Machine-learning estimates (not calculations):

Q: What does ML-r2SCAN give for Na2AgPS4 in P63mc?
A: The modulus of rigidity (G) is 10.5 GPa.

Task: estimate the ML-r²SCAN+rVV10 result for SnYLiO4 in C2.
Answer: modulus of rigidity (G) 56 GPa

Task: estimate the ML-r2SCAN result for Sr3Ge3Si in C2/m.
Answer: modulus of rigidity (G) 29.1 GPa

Task: estimate the ML-r2SCAN result for Co2SrP4 in I4/mmm.
Answer: modulus of rigidity (G) 66 GPa

Task: estimate the ML-r2SCAN result for Ti2GaSiPt2 in Fmm2.
Answer: modulus of rigidity (G) 70 GPa

Task: estimate the ML-r2SCAN result for BaLa3As3S in I422.
Answer: modulus of rigidity (G) 35.1 GPa

Task: estimate the ML-r2SCAN result for cesium tetradecahydrononaborate in P-1.
Answer: modulus of rigidity (G) 3.86 GPa

Q: What does ML-r2SCAN give for InZn6Ba2 in P-3m1?
A: The modulus of rigidity (G) is 12.4 GPa.

Task: estimate the ML-r2SCAN result for Al3Pd2Mg in P6/mmm.
Answer: modulus of rigidity (G) 54 GPa

Q: What does ML-r2SCAN give for AlInZn3N4 in Pbca?
A: The modulus of rigidity (G) is 76 GPa.

Q: What does ML-r²SCAN+rVV10 give for C22H20F12HgN4P2 in P-1?
A: The modulus of rigidity (G) is 5.6 GPa.

Q: What does ML-r²SCAN+U give for HfGa2O5 in P2_1/c?
A: The modulus of rigidity (G) is 72 GPa.